Neural-network predictions for known or invented materials (not calculations)

ML-r2SCAN meta-GGA predicts that Ga4 La2 Nb4 Pd21 Ta2 (P1) has a transverse sound velocity of 2.2 km/s.
ML-r2SCAN meta-GGA gives Li1 Se2 V1 (C2/m) a transverse sound velocity of 2.7 km/s.
ML-r2SCAN meta-GGA gives Sc9Ni4Pt2Rh21 (P4/m) a transverse sound velocity of 3.0 km/s.
ML-r2SCAN meta-GGA predicts that B4 Ba8 Be9 Ge4 Pt12 Zn3 (P-1) has a transverse sound velocity of 1.9 km/s.